Machine-learning estimates, not calculations

compound & symmetry & system & theory & remark & result \\
\hline
zinc-blende AlAs & - & vacancy-mediated tungsten diffusion on the aluminum sublattice, doubly negative & ML-r²SCAN & - & migration barrier 2.32 eV \\
low quartz (SiO$_{2}$) & - & Zr$_\text{Si}$-Y$_\text{Si}$ pair & ML-estimated HSE06 & - & pair binding energy (neutral pair from neutral constituents, positive if bound) 0.42 eV \\
GaN & P63mc & Pd migration by the interstitial mechanism, wurtzite, charge +1 & estimated r²SCAN & - & migration barrier 0.64 eV \\
4H-SiC & P63mc & Ga on C's site next to interstitial H & estimated HSE06 & - & pair binding energy ((Ga$_\text{C}$–H$_\text{i}$)$^{2+}$ from Ga$_\text{C}^{+}$ + H$_\text{i}^{+}$, positive if bound) 0.45 eV \\
zinc-blende GaAs & - & Co$_\text{i}$-Ga$_\text{As}$ pair & ML-HSE06 & - & pair binding energy (Fermi level at the conduction band minimum, positive if bound) 1.02 eV \\
diamond cubic Si & Fd-3m & Te on Si's site next to interstitial vanadium (V, which isn't a vacancy) & estimated HSE06 & - & pair binding energy ((Te$_\text{Si}$–vanadium$_\text{i}$)$^{+}$ from Te$_\text{Si}^{+}$ + vanadium$_\text{i}^{0}$, positive if bound) 1.02 eV \\
bixbyite In$_{2}$O$_{3}$ & - & N$_\text{O}$-Be$_\text{In}$ pair & ML-estimated HSE06 & shallow levels aren't counted & (2+/3+) CTL above the VBM 1.22 eV \\
alpha-Al2O3 & R-3c & C on Al's site next to S on O's site & surrogate HSE06 & - & pair binding energy ((C$_\text{Al}$–S$_\text{O}$)$^{-}$ from C$_\text{Al}^{-}$ + S$_\text{O}^{0}$, positive if bound) 1.95 eV \\
zinc-blende ZnS & - & interstitial titanium (Ti$_\text{i}$) diffusion, singly positive & ML-estimated HSE06 & - & migration barrier 1.43 eV \\
InP & F-43m & O migration by the interstitial mechanism, zinc-blende, charge -2 & surrogate HSE06 & - & migration barrier 1.82 eV \\
orthorhombic YF$_{3}$ & - & interstitial boron (B$_\text{i}$) diffusion, triply positive & ML-estimated r²SCAN & - & migration barrier 0.88 eV \\
ZnTe & F-43m & vacancy of Zn next to interstitial O & ML-predicted HSE06 & shallow levels aren't counted & acceptor ionization energy (-/0) 0.45 eV \\
baddeleyite-type HfO$_{2}$ & - & Fe$_\text{i}$-S$_\text{O}$ pair & ML-estimated HSE06 & shallow levels aren't counted & donor ionization energy (0/+) 2.12 eV \\
wurtzite AlN & - & Y$_\text{Al}$-Te$_\text{N}$ pair & surrogate HSE06 & - & pair binding energy ((Te$_\text{N}$–Y$_\text{Al}$)$^{+}$ from Te$_\text{N}^{+}$ + Y$_\text{Al}^{0}$, positive if bound) 0.18 eV \\
ordered zinc-blende In$_{0.5}$Ga$_{0.5}$As & - & interstitial cobalt (Co$_\text{i}$) diffusion, doubly positive & ML-estimated r²SCAN & - & migration barrier 0.5 eV \\
cubic Sc$_{2}$O$_{3}$ & Ia$\bar{3}$ & Y$_\text{Sc}$-N$_\text{O}$ pair & surrogate HSE06 & shallow levels aren't counted & (0/+) CTL above the VBM 1.94 eV \\
cubic BN & - & Mg$_\text{B}$-As$_\text{B}$ pair & ML-estimated HSE06 & - & pair binding energy ((As$_\text{B}$–Mg$_\text{B}$)$^{-}$ from As$_\text{B}^{0}$ + Mg$_\text{B}^{-}$, positive if bound) 0.41 eV \\
monoclinic ZrO$_{2}$ & - & Y$_\text{Zr}$-Mg$_\text{Zr}$ pair & ML-predicted HSE06 & shallow levels aren't counted & donor ionization energy (0/+) 4.59 eV \\
fluorite-type CaF$_{2}$ & - & interstitial tantalum (Ta$_\text{i}$) diffusion, singly positive & surrogate HSE06 & - & migration barrier 1.58 eV \\
Ge-I & - & O$_\text{i}$-Bi$_\text{Ge}$ pair & ML-HSE06 & - & pair binding energy ((Bi$_\text{Ge}$–O$_\text{i}$)$^{+}$ from Bi$_\text{Ge}^{+}$ + O$_\text{i}^{0}$, positive if bound) 0.01 eV \\
2H-MoS$_{2}$ & - & Na$_\text{Mo}$-Ga$_\text{S}$ pair & ML-predicted HSE06 & - & pair binding energy ((Ga$_\text{S}$–Na$_\text{Mo}$)$^{2-}$ from Ga$_\text{S}^{0}$ + Na$_\text{Mo}^{2-}$, positive if bound) 1.21 eV \\
rutile GeO$_{2}$ & P4$_{2}$/mnm & Vac$_\text{Ge}$-Zn$_\text{Ge}$ pair & estimated HSE06 & shallow levels aren't counted & (-/0) CTL below the CBM 2.47 eV \\
Cu2O & Pn-3m & interstitial H next to interstitial Mn & ML-estimated HSE06 & - & pair binding energy (Fermi level in the middle of the gap, positive if bound) 1.33 eV \\
hexagonal La2O3 & P-3m1 & Ta on La's site next to interstitial Li & surrogate HSE06 & - & pair binding energy ((Ta$_\text{La}$–Li$_\text{i}$)$^{+}$ from Ta$_\text{La}^{0}$ + Li$_\text{i}^{+}$, positive if bound) 0.36 eV \\
antiferrodistortive SrTiO$_{3}$ & - & Zn$_\text{Sr}$-Be$_\text{Ti}$ pair & ML-predicted HSE06 & - & pair binding energy ((Be$_\text{Ti}$–Zn$_\text{Sr}$)$^{+}$ from Be$_\text{Ti}^{0}$ + Zn$_\text{Sr}^{+}$, positive if bound) 0.45 eV \\
InGaZnO4 & P2/m & Be on Ga's site next to interstitial F, an ordered alloy & ML-predicted HSE06 & - & pair binding energy (Fermi level at the conduction band minimum, positive if bound) -0.24 eV \\
monoclinic Ga$_{2}$O$_{3}$ & - & N$_\text{O}$-Al$_\text{Ga}$ pair & ML-estimated HSE06 & shallow levels aren't counted & (+/2+) CTL above the VBM 1.05 eV \\
wurtzite ZnO & - & Fe$_\text{i}$-N$_\text{O}$ pair & ML-predicted HSE06 & - & pair binding energy ((N$_\text{O}$–Fe$_\text{i}$)$^{2+}$ from N$_\text{O}^{0}$ + Fe$_\text{i}^{2+}$, positive if bound) 1.44 eV \\
wurtzite BeO & P6$_{3}$mc & Y$_\text{Be}$-K$_\text{Be}$ pair & surrogate HSE06 & - & pair binding energy (neutral pair from neutral constituents, positive if bound) 7.54 eV \\
β-Si$_{3}$N$_{4}$ & - & Se$_\text{N}$-C$_\text{Si}$ pair & ML-HSE06 & - & pair binding energy ((C$_\text{Si}$–Se$_\text{N}$)$^{3-}$ from C$_\text{Si}^{2-}$ + Se$_\text{N}^{-}$, positive if bound) 3.08 eV \\
MgO & Fm$\bar{3}$m & Fe$_\text{Mg}$-C$_\text{O}$ pair & surrogate HSE06 & - & pair binding energy ((C$_\text{O}$–Fe$_\text{Mg}$)$^{+}$ from C$_\text{O}^{0}$ + Fe$_\text{Mg}^{+}$, positive if bound) 1.25 eV \\
ordered Hf$_{0.5}$Zr$_{0.5}$O$_{2}$ & Pc & Y$_\text{Hf}$-S$_\text{O}$ pair, an ordered alloy & surrogate HSE06 & - & pair binding energy (neutral pair from neutral constituents, positive if bound) 1.27 eV \\